Estimates, from a fitted model

# ML-estimated atomic volume [Å³ per atom]; ML-estimated formation energy [eV atom⁻¹]
As1 H6 N1 Np3: 12.7 -0.76
Ba3 Bi2 O9 U1: 17.5 -2.67
NpCl2.3Sn0.7: 27 -1.90
Ag2 F6 Th1: 14.7 -2.92
Np1 Pb3 Tb1: 28 -0.46
O10 Rb2 U1 W2: 17.4 -2.59
P212121 UAl2O6: 12.2 -3.35
RbUGaP2O10: 15.2 -2.72
Fe1 H4 N1 S1 Th1 (Pbca, #61): 11.4 -0.72
N2 Th1: 13.7 -1.49
F6 K1 Pa1: 17.2 -3.80
Ba2 O6 Pa1 Tl1: 16.4 -2.95
Ti0.02Pu0.98As: 25 -1.35
Na5Np0.96Au0.04O6: 13.0 -2.26
Nd2Np0.05Ti2.95Si4: 18.5 -0.79
Cu2 U1: 16.8 0.00
Cu4 Sn8 Th1: 22 -0.21
Cl4 Np1 O2 Rb3 (C2/c, #15): 28 -2.45
Ge8 Li4 O10 Se6 U1: 18.5 -1.56
Ca4 Li2 O16 Si4 U1: 12.9 -3.27
K2Mo3S14ThW: 25 -0.94
P5 U3 Zr1: 19.6 -1.28
Cl7 Pa3: 26 -1.99
Co3 O10 Te2 U1: 13.6 -1.73